Output of a DFT surrogate for known or invented materials:

With ML-DD-RSH-CAM, we obtain for a N-on-O antisite (N_O) in Zn4As6ON12 (I-43m, #217) (remark: further charges may be stable) an acceptor ionization energy (0/-) of 1.32 eV.

Calculations on a substitutional Eu impurity at the Bi site (Eu_Bi) in half-Heusler BiNiDy with ML-r²SCAN with HSE06 band edges (remark: further charges may be stable; 4f levels left out) yield an acceptor ionization energy (0/-) of 0.08 eV.

Calculations on a Mg monovacancy (V_Mg) in ordered CaMgGe0.5Si0.5 (P4mm, #99) with ML-DD-RSH-CAM (remark: further charges may be stable) yield an acceptor ionization energy (0/-) of 0.00 eV.

Calculations on a Sr-on-La antisite (Sr_La) in La2SrO4 (Fd-3m, #227) with ML-r²SCAN with HSE06 band edges (remark: further charges may be stable) yield an acceptor ionization energy (0/-) of 0.83 eV.